SrLaAgSe2Te (#63) by ML-r²SCAN+rVV10 shifted to the HSE06 gap → static index of refraction (electronic only) 2.60
P6_3mc AlN(11-20) on Pnma SnS(100) by ML-r²SCAN+rVV10 → interface dipole potential 0.15 eV
K2NaScBr6 (potassium sodium scandium bromide) (#225) by ML-r²SCAN+U+rVV10 shifted to the HSE06 gap → α_dir(589 nm) 0.0 per μm
P2H2O4 (P21/c) by ML-r²SCAN + SOC → valence-band spin-splitting energy 0.00 meV
Cs2Na2Al2VMo6O24 (P3m1) by ML-r²SCAN+U+rVV10 → atomic volume 15.8 Å3/atom
Cu2TiMg intermetallic (#194) by ML-DFT-r2SCAN → reflectivity for light of wavelength 633 nm 52.4 %
BeAl2Se3S (#4) by ML-DFT-r2SCAN → energy spacing of the two uppermost valence bands 0.010 eV
I-42d CuBSe2(101) on Pmc2_1 AlInN2(100) [wurtzite (11-20)] by ML-r²SCAN+rVV10 → interface dipole potential 0.44 eV
Rb3V4SiF15 (Fm-3m) by ML-r²SCAN+U and HSE06 → lattice contribution to the static dielectric constant 3.62
Ga4Ge3O12 (#1), temp. 300 K by ML-DFT-r2SCAN → frequency at which the normalised accumulated lattice thermal conductivity reaches 90% 161 cm^-1
Ge6CoO8 (#225) by ML-r²SCAN+U → predicted ∂E_g/∂(ln V) 1.95 eV
Y(SnN2)F (#63) by ML-DFT-r2SCAN → energy spacing of the two uppermost valence bands 0.442 eV
CoMnSc4S8 (cobalt manganese scandium sulfide) (#216) by ML-DFT-r2SCAN → magnon bandwidth 15.5 meV
C4H4CuTa3O3 (#11) by ML-r²SCAN+rVV10 → predicted ∂E_g/∂(ln V) 0.54 eV
Zr6MnCo3Cu2 intermetallic (#25) by ML-DFT-r2SCAN → interband ε_2 at 0.75 eV 54
Cs2Mo3S9(TeS3) (P63) by ML-DFT-r2SCAN → frequency of the strongest IR mode 333 cm^-1